Estimates from a network trained on simulations:

film of Mn on a-ZrO2; ML-r2SCAN (remark: a learned potential made the glass); ideal work of separation with unrelaxed surfaces 3.01 J/m2
crystalline NbW on amorphous SiO2; ML-r2SCAN (remark: a learned potential made the glass); ideal work of separation with unrelaxed surfaces 2.23 J/m2
film of crystalline Au3Cu on a-HfO2; ML-r2SCAN (remark: a learned potential made the glass); ideal work of separation with unrelaxed surfaces 0.60 J/m2
film of crystalline Nb3TiN4 on a-HfO2, with 4.5 O/nm² at the interface; ML-r2SCAN (remark: a learned potential made the glass); ideal work of separation with unrelaxed surfaces 4.40 J/m2
film of Tc3Ir on a-ZrO2; ML-r2SCAN (remark: a learned potential made the glass); ideal work of separation with unrelaxed surfaces 2.64 J/m2
crystalline Ta3Rh on amorphous HfSiO4; ML-r2SCAN (remark: a learned potential made the glass); ideal work of separation with unrelaxed surfaces 2.32 J/m2
film of Y3Fe on a-Al2O3; ML-r2SCAN (remark: a learned potential made the glass); ideal work of separation with unrelaxed surfaces 3.54 J/m2
film of Be3Zn on a-ZrO2; ML-r2SCAN (remark: a learned potential made the glass); ideal work of separation with unrelaxed surfaces 2.97 J/m2